formula, space group, method, 400–700 nm absorption cross section per volume of a sphere in water in the small-particle limit [μm²/μm³]
rhombohedral PdPtAg2, "R3m, rhombohedral", ML-r2SCAN meta-GGA, 20.5
rhombohedral AlV3Zn3Cu15Sn2, "R3m, rhombohedral", ML-r2SCAN meta-GGA, 14.0